{"formula": "BeInAl2AsSe4", "sg": "P1, triclinic", "xc": "ML-r2SCAN", "modulus of rigidity [GPa]": 29.2}
{"formula": "NaFe4N4 (121) surface", "sg": "I4/m, tetragonal", "xc": "ML-r2SCAN", "E_surf [J m-2]": 1.02}